crystal & symmetry & functional & plasma frequency along the direction where it is highest [eV] \\
\hline
Sc2Ni2Pb & Cmmm & ML-r²SCAN & 5.93 \\
Ti₃Ni₂IrGa₃ & P-62m, #189 & ML-r²SCAN & 3.13 \\
Y₂ErAl₅Cr & Pmma, #51 & ML-r²SCAN & 2.98 \\
LaPt₄Ga₂ & P4/nmm, #129 & ML-r²SCAN & 4.41 \\
SrNiFe₉ & P6₃/mmc, #194 & ML-r²SCAN & 4.09 \\
Mg₅WZn₄ & P4/mmm, #123 & ML-r²SCAN & 6.49 \\
La3ScRh12 & P3m1 & ML-r²SCAN & 3.53 \\
Ni2ZrSi & P63/mmc & ML-r²SCAN & 4.03 \\
HfTa₁₂Ti₃₆ & Cmcm, #63 & ML-r²SCAN & 3.04 \\
CaNi2Zn2 & P4/nmm & ML-r²SCAN & 4.29 \\
Sc₂BGa₉ & P4/mmm, #123 & ML-r²SCAN & 6.36 \\
ordered Ba₁.₇₅Ca₀.₂₅Ag₇ & P-1, #2 & ML-r²SCAN & 3.66 \\
Pt₆AgNi & P4/mmm, #123 & ML-r²SCAN & 5.58 \\
YHfTeSe & R3m, #160 & ML-r²SCAN & 3.53 \\
HfFeCoIr & Pmmm, #47 & ML-r²SCAN & 4.82 \\
Ni₄Te₁₂Pd₉Pt₂ & P-1, #2 & ML-r²SCAN & 2.93 \\